Machine-learning estimates, not calculations

2H-AlN, Cl on N's site next to Ga on Al's site / ML-predicted HSE06 / charge-conserving binding energy for Cl_N(+2) + Ga_Al(0) → Cl_N–Ga_Al(+2): 0.13 eV
HfO2 (Pca21), Lu_Hf-P_O complex / surrogate HSE06 / binding energy (positive if they attract) (Lu_Hf(-1) + P_O(+5) → Lu_Hf–P_O(+4)): 1.17 eV
4H-SiC (P63mc), first-neighbour pair formed by the Li_C substitutional defect and an extra O atom between lattice sites / surrogate HSE06 / energy lowering upon pairing, Li_C(+2) + O_i(+1) → Li_C–O_i(+3): 2.32 eV
wurtzite GaN (P63mc), O on the N site paired with a C_i interstitial / estimated HSE06 / binding energy (positive if they attract) (between neutral defects): 1.45 eV